crystal & functional & remark & electron barrier [eV] \\
\hline
Co2Si–F-terminated diamond (110) interface & ML-r²SCAN with HSE06 band edges & this method failed a lab check & 1.00 \\
TaIr3–AlAs (001) interface & ML-r²SCAN with HSE06 band edges & this method failed a lab check & 0.87 \\
MoN on AlGaAs2(001) & ML-r²SCAN with HSE06 band edges & this method failed a lab check & 1.02 \\
NbC–ZnS (001) interface & ML-r²SCAN with HSE06 band edges & this method failed a lab check & 1.04 \\
Ti5Ge3–N-terminated diamond (001) interface & ML-r²SCAN with HSE06 band edges & this method failed a lab check & 3.47 \\
TaPd3–CdSe (10-10) interface & ML-r²SCAN with HSE06 band edges & this method failed a lab check & -0.01 \\
LaZn4–6H-SiC (0001) interface & ML-r²SCAN with HSE06 band edges & this method failed a lab check & 0.93 \\
PtSn4–Si (001) interface & ML-r²SCAN with HSE06 band edges & this method failed a lab check & 0.63 \\